Estimated by a model fitted to DFT

ML-predicted r2SCAN+rVV10 gives orthorhombic RuB₂(110) deposited on rhombohedral NaTmS₂(101̄4) (remark: this method failed a lab check: work of separation) a separation work of 1.34 J m⁻².
ML-predicted r2SCAN+rVV10 gives orthorhombic Y₃Ge₅(010) deposited on tetragonal YPO₄(100) (remark: this method failed a lab check: work of separation) a separation work of 0.89 J m⁻².